Surrogate-model predictions

HZO (HfZrO<sub>4</sub>) [Pc], complex of hafnium-site tantalum and beryllium in an interstitial position, long-range-ordered alloy | ML-HSE06 | complex binding energy (positive if bound) for (Ta<sub>Hf</sub>–Be<sub>i</sub>)<sup>+</sup> from Ta<sub>Hf</sub><sup>+</sup> + Be<sub>i</sub><sup>0</sup> 0.37 eV
germanium oxide (GeO<sub>2</sub>) [P3<sub>1</sub>21], migration of the iodine interstitial, α-quartz, triply positive | ML-r2SCAN | migration barrier 1.16 eV
beta-Si3N4 [P63/m], Sn on Si's site next to Sr on Si's site | ML-HSE06 | complex binding energy (positive if bound) for (Sn<sub>Si</sub>–Sr<sub>Si</sub>)<sup>2-</sup> from Sn<sub>Si</sub><sup>0</sup> + Sr<sub>Si</sub><sup>2-</sup> -0.02 eV
cadmium telluride (CdTe) [F-43m], migration of the chromium interstitial, zinc-blende, triply positive | ML-estimated r2SCAN | migration barrier 0.98 eV
bixbyite indium sesquioxide [Ia-3], complex of indium-site tantalum and copper in an interstitial position | surrogate HSE06 | complex binding energy (positive if bound) for (Ta<sub>In</sub>–Cu<sub>i</sub>)<sup>3+</sup> from Ta<sub>In</sub><sup>2+</sup> + Cu<sub>i</sub><sup>+</sup> -0.53 eV
diamond (carbon), complex of a substitutional phosphorus impurity and a substitutional titanium impurity | ML-estimated HSE06 (remark: shallow levels aren't counted) | charge-state transition level (0/−) referenced to the VBM 4.07 eV
zinc-blende SiGe, complex of silicon-site silver and silicon-site boron, long-range-ordered alloy | ML-estimated HSE06 (remark: shallow levels aren't counted) | charge-state transition level (0/−) referenced to the VBM 0.23 eV
zirconium orthosilicate (ZrSiO<sub>4</sub>) [I4<sub>1</sub>/amd], complex of silicon-site gallium and carbon in an interstitial position | estimated HSE06 | complex binding energy (positive if bound) for (Ga<sub>Si</sub>–C<sub>i</sub>)<sup>0</sup> from Ga<sub>Si</sub><sup>-</sup> + C<sub>i</sub><sup>+</sup> 0.76 eV
IGZO (InGaZnO<sub>4</sub>) [P2/m], complex of oxygen-site selenium and a zinc vacancy, long-range-ordered alloy | ML-predicted HSE06 (remark: shallow levels aren't counted) | charge-state transition level (2+/0) referenced to the VBM 1.59 eV
corundum (aluminium oxide), complex of aluminum-site iron and aluminum-site titanium | ML-HSE06 (remark: shallow levels aren't counted) | charge-state transition level (2+/+) referenced to the VBM 0.69 eV
rutile stannic oxide, complex of tin-site calcium and oxygen-site nitrogen | ML-estimated HSE06 | complex binding energy (positive if bound) for (Ca<sub>Sn</sub>–N<sub>O</sub>)<sup>+</sup> from Ca<sub>Sn</sub><sup>-</sup> + N<sub>O</sub><sup>2+</sup> 3.29 eV
sinoite (disilicon dinitride oxide), complex of an oxygen vacancy and interstitial silicon | ML-predicted HSE06 | complex binding energy (positive if bound) for neutral pair from neutral constituents 2.68 eV
zinc-blende indium(III) phosphide, complex of indium-site arsenic and phosphorus-site selenium | surrogate HSE06 | complex binding energy (positive if bound) for neutral pair from neutral constituents 0.59 eV
hexagonal gallium(III) nitride, complex of nitrogen-site chlorine and interstitial nitrogen | ML-estimated HSE06 | complex binding energy (positive if bound) for (Cl<sub>N</sub>–N<sub>i</sub>)<sup>3+</sup> from Cl<sub>N</sub><sup>2+</sup> + N<sub>i</sub><sup>+</sup> -2.45 eV
monoclinic hafnium dioxide, complex of hafnium-site cadmium and an oxygen vacancy | ML-predicted HSE06 (remark: shallow levels aren't counted) | charge-state transition level (0/2−) referenced to the VBM 4.2 eV
diamond cubic silicon, complex of chlorine in an interstitial position and sodium in an interstitial position | ML-HSE06 | complex binding energy (positive if bound) for (Cl<sub>i</sub>–Na<sub>i</sub>)<sup>+</sup> from Cl<sub>i</sub><sup>0</sup> + Na<sub>i</sub><sup>+</sup> 0.31 eV
2H-tungsten diselenide, complex of tungsten-site magnesium and chlorine in an interstitial position | estimated HSE06 | complex binding energy (positive if bound) for (Mg<sub>W</sub>–Cl<sub>i</sub>)<sup>+</sup> from Mg<sub>W</sub><sup>0</sup> + Cl<sub>i</sub><sup>+</sup> 1.24 eV
ZnSe [F-43m], As migration by the vacancy mechanism, zinc-blende, on Se's site, paired with a vacancy of Se, charge 0 | estimated HSE06 | migration barrier 2 eV
ZB gallium(III) arsenide, complex of gallium-site lanthanum and hydrogen in an interstitial position | ML-estimated HSE06 | complex binding energy (positive if bound) for (La<sub>Ga</sub>–H<sub>i</sub>)<sup>-</sup> from La<sub>Ga</sub><sup>0</sup> + H<sub>i</sub><sup>-</sup> 0.29 eV
tetragonal SrTiO3 [I4/mcm], C on Sr's site next to Mg on Sr's site | surrogate HSE06 (remark: shallow levels aren't counted) | charge-state transition level (3+/2+) referenced to the VBM 0.43 eV
2H-tungsten disulphide, complex of sulfur-site chlorine and tungsten-site strontium | surrogate HSE06 (remark: shallow levels aren't counted) | charge-state transition level (+/0) referenced to the VBM 0.06 eV
β-Ga2O3 [C2/m], interstitial H next to interstitial K | ML-predicted HSE06 (remark: shallow levels aren't counted) | charge-state transition level (2+/0) referenced to the VBM 4.11 eV
cubic gallium antimonide, complex of gallium-site phosphorus and copper in an interstitial position | ML-estimated HSE06 | complex binding energy (positive if bound) for Fermi energy at mid-gap 0.32 eV
zinc-blende GaP [F-43m], In on Ga's site next to interstitial C | surrogate HSE06 | complex binding energy (positive if bound) for (In<sub>Ga</sub>–C<sub>i</sub>)<sup>-</sup> from In<sub>Ga</sub><sup>0</sup> + C<sub>i</sub><sup>-</sup> 0.15 eV